Rough figures, taken from calculations and perturbed at random.

Here the solute segregation energy at the strongest trapping site for the Au host with Al solute at T = 700 K is given by approximate DFT (r2SCAN) as about -0.1 eV.
The approximate hybrid DFT (HSE06) E(−2/0) - E_VBM for antisite As on the Ga sublattice neighboring antisite Ga on the As sublattice in gallium(III) arsenide is about 1.23 eV.
The table lists the approximate DFT (r2SCAN) dopant energy at the interface relative to that in bulk InP for Te incorporated on As or P sites at the In₀.₅Ga₀.₅As/InP(001) heterojunction interface (sheet concentration of 1.43×10¹⁴ atoms/cm²) as -0.16 eV.
At the approximate DFT (r2SCAN) level, the highest transition state energy for dopant hopping for Sn migration by the vacancy mechanism in TiO2 (P42/mnm, rutile, on Ti's site, paired with a vacancy of Ti, charge -4) is about 2.14 eV.
For diffusion of interstitial K in fluorite-type calcium fluoride (Fm-3m, #225, q=+1), the 3D migration energy barrier Em expected from approximate DFT (r2SCAN) is about 2.44 eV.
Q: What is the approximate PBE0 pairing energy for V_Be′ + V_Be× ⇌ (V_Be–V_Be)′ (> 0 is attractive) for a vacancy of Be next to a vacancy of Be in wurtzite BeO (P63mc) (remark: v_Be–v_Be can rearrange into a lower defect)? A: about 0.4 eV.
Within the approximate DFT (r2SCAN) approximation, the upper bound on the 3D migration barrier for diffusion of interstitial Br in zircon-type ZrSiO₄ (I4₁/amd, #141, q=+1) takes the value about 0.87 eV.
[approximate DFT (r2SCAN)] The (0 0 1) in-plane migration barrier for Ni migration by the interstitial mechanism in GaN (P63mc, wurtzite, charge 0) is 1.0 eV.
For the segregation free energy at grain boundaries (ΔF_seg) for the Ta host with vanadium solute at T = 900 K, the approximate DFT (r2SCAN) value is -0.4 eV.
For V(110) on ZrO2(001) (baddeleyite structure) (remark: this method failed a lab check: a work of adhesion's change between two substrates), the ideal work of separation at the approximate r2SCAN+rVV10 level of theory is about 2.9 J/m^2.
Approximate hybrid DFT (HSE06) predicts the dopant energy at the interface relative to that in bulk In₀.₅Ga₀.₅P for Bi substituting for P at the In₀.₅Al₀.₅P/In₀.₅Ga₀.₅P(001) heterointerface (sheet concentration of 1.55×10¹⁴ atoms/cm²) to be about -0.01 eV.
The entry for S_Si at the a-Hf₀.₅₀Si₀.₅₀/Si contact (sample 4, plane 1, site 3, neighbours: 1 Hf, 4 Si) records the approximate r2SCAN (VASP, relaxed) ΔE_seg (bulk reference) as -1.63 eV.
Note that the approximate DFT (r2SCAN) GB segregation energy E_seg per defect for a (100) twist grain boundary (Σ = 5) in copper with one vacancy each on the large-volume and small-volume sites is -0.8 eV.
In the case of In incorporated on Al or Ga sites at the AlAs/GaAs(001) heterojunction interface (sheet concentration of 1.56×10¹⁴ atoms/cm²), the dopant energy at the interface relative to that in bulk GaAs from approximate DFT (r2SCAN) is about -0.09 eV.
